Surrogate-model predictions for materials that may not exist (not calculations):

## Y3CoO6 (Cmc21)
ML-r2SCAN meta-GGA results
optical permittivity ε_opt: 4.53

## Cs2USCl5 (I4mm)
ML-r²SCAN+U and HSE06 results
optical permittivity ε_opt: 3.03

## V3Mn6CaSb2O24 (P-3)
ML-HSE06, on the structure from r²SCAN+U results
ion-clamped dielectric constant from the HSE06 hybrid functional: 5.21

## In2SiSe (I-42d)
ML-r2SCAN meta-GGA results
optical permittivity ε_opt: 11.2

## C16H10N4 (P-1)
ML-HSE06 hybrid DFT results
optical permittivity ε_opt: 3.31

## Ag2SrSnS4 (I-42m)
ML-r2SCAN meta-GGA results
optical permittivity ε_opt: 6.22

## Sr2SBr2 (R-3m)
ML-HSE06 hybrid DFT results
optical permittivity ε_opt: 3.32

## Hf3TeO8 (P2/c)
ML-HSE06 hybrid DFT results
optical permittivity ε_opt: 4.47